compound  functional  remark  VBO (first layer − the second layer) [eV]
β-In0.25Ga1.75O3/β-AlGaO3 on β-In0.5Ga1.5O3(001)  an ML model of a dielectric-dependent hybrid + spin-orbit coupling  this method failed a lab check  0.06
Y$_{0.5}$Bi$_{0.5}$ScO$_3$/AgNbO$_3$ interface, (001) orientation, at the in-plane lattice constant of PbTiO$_3$  an ML model of a dielectric-dependent hybrid + spin-orbit coupling  this method failed a lab check  0.16
β-Al$_{0.5}$In$_{0.5}$GaO$_3$/β-(In$_{0.125}$Ga$_{0.875}$)$_2$O$_3$ interface, (−201) orientation, at the in-plane lattice constant of β-AlIn$_{0.5}$Ga$_{0.5}$O$_3$  an ML model of a dielectric-dependent hybrid + spin-orbit coupling  this method failed a lab check  0.25
KTaO$_3$/Ba$_{0.5}$Pb$_{0.5}$HfO$_3$ interface, (001) orientation, at the in-plane lattice constant of PbZr$_{0.5}$Hf$_{0.5}$O$_3$  an ML model of a dielectric-dependent hybrid + spin-orbit coupling  this method failed a lab check  -0.39
β-Al$_{1.25}$In$_{0.5}$Ga$_{0.25}$O$_3$/β-AlIn$_{0.25}$Ga$_{0.75}$O$_3$ interface, (010) orientation, at the in-plane lattice constant of β-Ga$_2$O$_3$  an ML model of a dielectric-dependent hybrid + spin-orbit coupling  this method failed a lab check  -0.07
CaTiO$_3$/PbTiO$_3$ interface, (001) orientation, at the in-plane lattice constant of NdGaO$_3$  an ML model of a dielectric-dependent hybrid + spin-orbit coupling  this method failed a lab check  -1.28
PbZrO$_3$/AgSbO$_3$ interface, (001) orientation, at the in-plane lattice constant of NdGaO$_3$  an ML model of a dielectric-dependent hybrid + spin-orbit coupling  this method failed a lab check  0.35
β-Al$_{0.75}$In$_{0.25}$GaO$_3$/β-(Al$_{0.75}$In$_{0.25}$)$_2$O$_3$ interface, (001) orientation, at the in-plane lattice constant of β-Al$_{1.5}$Ga$_{0.5}$O$_3$  an ML model of a dielectric-dependent hybrid + spin-orbit coupling  this method failed a lab check  0.18
PbZr$_{0.25}$Ge$_{0.75}$O$_3$/SrHf$_{0.75}$Sn$_{0.25}$O$_3$ interface, (001) orientation, at the in-plane lattice constant of BaHf$_{0.75}$Ti$_{0.25}$O$_3$  an ML model of a dielectric-dependent hybrid + spin-orbit coupling  this method failed a lab check  1.22
Y$_{0.5}$Bi$_{0.5}$Al$_{0.75}$Sc$_{0.25}$O$_3$/CaTiO$_3$ interface, (001) orientation, at the in-plane lattice constant of SrTiO$_3$  an ML model of a dielectric-dependent hybrid + spin-orbit coupling  this method failed a lab check  0.84
β-(Al$_{0.75}$Ga$_{0.25}$)$_2$O$_3$/β-AlGaO$_3$ interface, (−201) orientation, at the in-plane lattice constant of β-Al$_2$O$_3$  an ML model of a dielectric-dependent hybrid + spin-orbit coupling  this method failed a lab check  -0.20
PbSn$_{0.75}$Ti$_{0.25}$O$_3$/SrZr$_{0.25}$Sn$_{0.75}$O$_3$ interface, (001) orientation, at the in-plane lattice constant of AgTaO$_3$  an ML model of a dielectric-dependent hybrid + spin-orbit coupling  this method failed a lab check  1.30
KTaO3/SrZrO3 on Ba0.5Pb0.5Zr0.5Ti0.5O3(001)  an ML model of a dielectric-dependent hybrid + spin-orbit coupling  this method failed a lab check  0.47
Sr$_{0.5}$Ca$_{0.5}$Hf$_{0.25}$Sn$_{0.75}$O$_3$/KNbO$_3$ interface, (001) orientation, at the in-plane lattice constant of PbHfO$_3$  an ML model of a dielectric-dependent hybrid + spin-orbit coupling  this method failed a lab check  -0.82
β-(Al$_{0.375}$Ga$_{0.625}$)$_2$O$_3$/β-AlIn$_{0.5}$Ga$_{0.5}$O$_3$ interface, (001) orientation, at the in-plane lattice constant of β-AlIn$_{0.25}$Ga$_{0.75}$O$_3$  an ML model of a dielectric-dependent hybrid + spin-orbit coupling  this method failed a lab check  -0.14
KTaO$_3$/AgTaO$_3$ interface, (001) orientation, at the in-plane lattice constant of LaAl$_{0.5}$Sc$_{0.5}$O$_3$  an ML model of a dielectric-dependent hybrid + spin-orbit coupling  this method failed a lab check  -0.77